Estimates from a network trained on simulations for real and hypothetical materials (not calculations).

NbV2Mn2 (Ima2) was studied in ML-DFT-r2SCAN, where its average interband contribution to Im(ε) in the 800–2500 nm range equals 49.6.

Within ML-DFT-r2SCAN, Pt3Cu2Al2 (C2/m) is found to have an average interband contribution to Im(ε) in the 800–2500 nm range of 31.1.

SrCaPdPt (Amm2, #38) was studied in ML-DFT-r2SCAN, where its average interband contribution to Im(ε) in the 800–2500 nm range equals 29.7.

Within ML-DFT-r2SCAN, CaAuZn<sub>3</sub> (Cmcm, #63) is found to have an average interband contribution to Im(ε) in the 800–2500 nm range of 46.7.

ScSi8Bi2 (Immm) was studied in ML-DFT-r2SCAN, where its average interband contribution to Im(ε) in the 800–2500 nm range equals 30.1.

Within ML-DFT-r2SCAN, In7Si2Ag6Au18 (C2/c) is found to have an average interband contribution to Im(ε) in the 800–2500 nm range of 65.9.

YbMg<sub>3</sub>Pd<sub>5</sub>Pt<sub>6</sub> (Fmm2, #42) was studied in ML-DFT-r2SCAN, where its average interband contribution to Im(ε) in the 800–2500 nm range equals 50.4.

CaNbAl<sub>11</sub> (C2/m, #12) was studied in ML-DFT-r2SCAN, where its average interband contribution to Im(ε) in the 800–2500 nm range equals 70.2.

Within ML-DFT-r2SCAN, Rh<sub>3</sub>GaAl<sub>2</sub> (P4/mmm, #123) is found to have an average interband contribution to Im(ε) in the 800–2500 nm range of 19.5.

Within ML-DFT-r2SCAN, Co<sub>9</sub>PtGe<sub>2</sub> (R-3m, #166) is found to have an average interband contribution to Im(ε) in the 800–2500 nm range of 45.5.

Within ML-r²SCAN+rVV10, Sr3SnO (Pm-3m) is found to have an average interband contribution to Im(ε) in the 800–2500 nm range of 6.6.

Nb<sub>2</sub>BC<sub>2</sub> (P4/mbm, #127) was studied in ML-DFT-r2SCAN, where its average interband contribution to Im(ε) in the 800–2500 nm range equals 27.0.